# Learned estimates of DFT results for real and hypothetical materials

ML-DFT (r2SCAN) gives orthorhombic ScIrSn3 in Pmm2 an interband ε2 (5 eV) of 10.

ML-r2SCAN+rVV10 gives Bi7Te in C2/m an interband ε2 (5 eV) of 2.0.

ML-DFT (r2SCAN) gives Ca4AgTi2 in I4/mmm an interband ε2 (5 eV) of 3.0.

ML-DFT (r2SCAN) gives tetragonal ZnIn8CuIrPd2 in P4/mmm an interband ε2 (5 eV) of 5.2.

ML-r2SCAN+rVV10 gives trigonal Zr9FeSb3Se2N6 in P-3m1 an interband ε2 (5 eV) of 7.8.

ML-DFT (r2SCAN) predicts that rhombohedral Te6CoRhIr2 in R3 has an interband ε2 (5 eV) of 7.6.

ML-DFT (r2SCAN) gives Co2Rh5Ir3 in C2/m an interband ε2 (5 eV) of 5.5.

ML-r2SCAN+rVV10 predicts that rhombohedral NaHg2Sb2Te5 in R-3m has an interband ε2 (5 eV) of 4.3.

ML-DFT (r2SCAN) predicts that orthorhombic SrMg7Zn5 in Imm2 has an interband ε2 (5 eV) of 1.8.

ML-DFT (r2SCAN) gives Y2Ge3 in Immm an interband ε2 (5 eV) of 9.

ML-DFT (r2SCAN) predicts that orthorhombic Sr3Ni2P3 in Cmcm has an interband ε2 (5 eV) of 6.3.

ML-DFT (r2SCAN) gives rhombohedral La2Pd3Ge in R3m an interband ε2 (5 eV) of 8.3.

ML-DFT (r2SCAN) gives tetragonal Mg3Sb6Pd4Au2 in I4/mmm an interband ε2 (5 eV) of 6.3.

ML-DFT (r2SCAN) predicts that cubic YMg3 in Fm-3m has an interband ε2 (5 eV) of 4.1.

ML-DFT (r2SCAN) gives Cr3Y2N in P4132 an interband ε2 (5 eV) of 7.3.

ML-DFT (r2SCAN) predicts that Sc2AgAl8 in P4mm has an interband ε2 (5 eV) of 7.4.